Calculated results with some random noise added

[approximate HSE06 hybrid DFT] w-aluminium nitride, Mg incorporated on the Al sublattice complexed with the Al vacancy (remark: Mg_Al–v_Al can rearrange into a lower defect): ε(0/-1) − Ev = 1.46 eV
[approximate HSE06 hybrid DFT] α-aluminum(III) oxide, Cu at an interstitial site: ε(+2/+1) − Ev = 2.96 eV
[approximate HSE06 hybrid DFT] Si2N2O (Cmc21), vacancy of O next to a vacancy of Si (remark: the host may rearrange around v_O–v_Si(+2); a lower state of v_O–v_Si(+2) may be missing): ε(+2/0) − Ev = 2.05 eV
[approximate HSE06 hybrid DFT] β-Ga2O3 (C2/m), Li on Ga's site next to Ti on Ga's site: ε(+1/0) − Ev = 1.56 eV